Surrogate-model predictions

Crystal & Theory & Remark & Work of separation [J m-2] \\
\hline
Ir(111) on HfGeO$_4$(001) (scheelite structure) & ML-predicted r²SCAN+rVV10 & this method failed a lab check: a work of adhesion's change between two substrates & 1.08 \\
antiperovskite Sr$_3$BiN(110) deposited on cubic LiBr(100) & ML-predicted r²SCAN+rVV10 & - & 0.39 \\